# Learned estimates of DFT results for materials that may not exist (not calculations)

At the ML-DFT (r2SCAN) level, Sn$_2$Zn$_2$Mg$_2$La [Cm] shows a single-crystal elastic constant C13 of 34 GPa. According to ML-DFT (r2SCAN), Al$_2$Ir$_2$RhY$_3$B [P4/nmm] has a reflectance at 550 nm of 45.9 %. At the ML-DFT (r2SCAN) level, Ni$_{15}$FeCrMnLi$_2$ [P4/mmm] shows a spin polarisation at the Fermi level of -49 %. According to ML-r2SCAN shifted to the HSE06 gap, strontium hydroxide bromide (Sr(OH)Br) [Pnma] has an estimated absorption onset relative to the band gap of 0.064 eV. At the ML-DFT (r2SCAN) level, Mo$_7$CuCa$_{16}$O$_{48}$ [P1] shows a maximum local magnetic moment of 0.67 μ_B. According to ML-DFT (r2SCAN), Th$_4$IrZr$_5$ [P4/mmm] has a lowest bare plasma energy over all polarisations of 2.79 eV. At the ML-DFT (r2SCAN) level, Au$_4$Ga$_{18}$Zr$_3$Mg$_3$ [Immm] shows an interband part of Im ε(ω) at a photon energy of 5 eV of 6.14. At the ML-DFT (r2SCAN) level, IrPt$_3$C [Fmmm] shows an interband part of Im ε(ω) at a photon energy of 1.5 eV of 29.8.